Surrogate-model predictions

With ML-predicted r2SCAN+rVV10, we obtain for P63/mmc BN(0001) on F-43m CdSe(111)A a work of interfacial separation of 0.2 J/m².
With ML-predicted r2SCAN+rVV10, we obtain for the Ni (100)/BaCl₂ (100) interface (remark: this method failed a lab check: work of separation) a work of interfacial separation of 0.8 J/m².
Calculations on the TaIr₃ (110)/WSi₂ (001) interface with ML-predicted r2SCAN+rVV10 yield a work of interfacial separation of 5.2 J/m².
Calculations on the interface between Os (0001) and WO₂ (111) with ML-predicted r2SCAN+rVV10 (remark: this method has passed no lab check, and failed one on pairs that react) yield a work of separation (WoS) of 3 J/m².